Calculated results with some random noise added

Crystal	Space group	System	Functional	Remark	Result
monoclinic HfO2	-	La_Hf-Nb_Hf complex	approximate HSE06	the host may rearrange around La_Hf(+1)	complex binding energy, La_Hf(+1) + Nb_Hf(+1) → La_Hf–Nb_Hf(+2) -0.11 eV
wurtzite GaN	P63mc	1NN complex of the Ga monovacancy with a single Mn atom replacing Ga	approximate HSE06	-	binding energy (positive if they attract) (Mn_Ga(+1) + v_Ga(0) → Mn_Ga–v_Ga(+1)) 1.15 eV